Machine-learning estimates, not calculations

Compound & Theory & Remark & Result \\
\hline
SiO2(101) (P41212)/SrCaSi(001) interface & ML-r2SCAN+rVV10 & - & work of interfacial separation 3.01 J/m² \\
NbIr(101)/Nb2B3(010) interface & ML-r2SCAN+rVV10 & - & work of interfacial separation 4.29 J/m² \\
Ba(110) on ZrO2(001) (baddeleyite structure) & ML-r2SCAN+rVV10 & this method failed a lab check: a work of adhesion's change between two substrates & work of separation (WoS) 1.24 J/m² \\
YbHg(110)/Ni3S2(10-11) interface & ML-r2SCAN+rVV10 & - & work of interfacial separation 1.97 J/m² \\
Pm-3m CsBr(110) on F-43m TmNiSb(100) & ML-r2SCAN+rVV10 & - & work of interfacial separation 0.67 J/m² \\
Nb2GaC(0001)/ilmenite-type CaSnO3(10-14) interface & ML-r2SCAN+rVV10 & this method failed a lab check: work of separation & work of interfacial separation 2.61 J/m² \\
InAs(110)/MgSc2S4(110) interface & ML-r2SCAN+rVV10 & - & work of interfacial separation 0.63 J/m² \\
Ba2PbO4(110)/c-BN(110) interface & ML-r2SCAN+rVV10 & - & work of interfacial separation 1.77 J/m² \\
YB2(10-11)/Ni3Sn4(001) interface & ML-r2SCAN+rVV10 & - & work of interfacial separation 2.26 J/m² \\
Zr3Te(110)/PaIr3(110) interface & ML-r2SCAN+rVV10 & - & work of interfacial separation 5.96 J/m² \\
I41/amd Sn(101) on P-3m1 CaCd2As2(0001) & ML-r2SCAN+rVV10 & this method failed a lab check: work of separation & work of interfacial separation 0.72 J/m² \\
TiAlN2(001) [rock salt (100)]/Ni3Sn4(100) interface & ML-r2SCAN+rVV10 & - & work of interfacial separation 2.52 J/m² \\
Ta2Ni(110)/MgTe(10-10) interface & ML-r2SCAN+rVV10 & this method failed a lab check: work of separation & work of interfacial separation 2.29 J/m² \\
Ni(111) on B-ended AlB2(0001) (aluminium diboride structure) & ML-r2SCAN+rVV10 & this method has passed no lab check, and failed one on pairs that react & work of separation (WoS) 4.28 J/m² \\
Pt3Sn(111) on ZrO2(110) (polar orthorhombic hafnia structure) & ML-r2SCAN+rVV10 & this method failed a lab check: a work of adhesion's change between two substrates & work of separation (WoS) 1.47 J/m² \\
FePt(001)/TlCl(100) interface & ML-r2SCAN+rVV10 & this method failed a lab check: work of separation & work of interfacial separation 0.48 J/m² \\
P63/mmc Sr(0001) on Fm-3m Ag(111) & ML-r2SCAN+rVV10 & - & work of interfacial separation 1.62 J/m² \\
InP(111)A/TlBiS2(0001) interface & ML-r2SCAN+rVV10 & - & work of interfacial separation 0.36 J/m² \\
V3S(100)/TbNiSb(100) interface & ML-r2SCAN+rVV10 & this method failed a lab check: work of separation & work of interfacial separation 2.94 J/m² \\
Be(0001)/Nb3B2(111) interface & ML-r2SCAN+rVV10 & - & work of interfacial separation 4.05 J/m² \\
MgCu2(111)/GaF3(0001) interface & ML-r2SCAN+rVV10 & this method failed a lab check: work of separation & work of interfacial separation 3.37 J/m² \\
PtSe2(0001)/Nb5B6(010) interface & ML-r2SCAN+rVV10 & - & work of interfacial separation 2.37 J/m² \\
HfSi(210)/AlTi4N3(0001) interface & ML-r2SCAN+rVV10 & - & work of interfacial separation 3.93 J/m² \\
Fm-3m Yb(111) on C2/c Bi2Ti4O11(201) & ML-r2SCAN+rVV10 & this method failed a lab check: work of separation & work of interfacial separation 2.36 J/m² \\
BaSiF6(10-10)/K2PtCl4(001) interface & ML-r2SCAN+rVV10 & - & work of interfacial separation 0.46 J/m² \\
TaB(010)/tetragonal GeO2(100) interface & ML-r2SCAN+rVV10 & this method failed a lab check: work of separation & work of interfacial separation 3.88 J/m² \\
In(001)/hexagonal CdSe(11-20) interface & ML-r2SCAN+rVV10 & this method failed a lab check: work of separation & work of interfacial separation 0.49 J/m² \\
NaBr(100)/YPO4(110) interface & ML-r2SCAN+rVV10 & - & work of interfacial separation 0.41 J/m² \\
bcc W(110)/Na2PtO2(011) interface & ML-r2SCAN+rVV10 & this method failed a lab check: work of separation & work of interfacial separation 0.61 J/m² \\
TaSi2(10-10)/V2AlC(0001) interface & ML-r2SCAN+rVV10 & - & work of interfacial separation 4.55 J/m² \\
ThNi2(0001)/InP(110) interface & ML-r2SCAN+rVV10 & this method failed a lab check: work of separation & work of interfacial separation 3.1 J/m² \\
Pd2Si(11-21)/TaO2(101) interface & ML-r2SCAN+rVV10 & - & work of interfacial separation 2.04 J/m² \\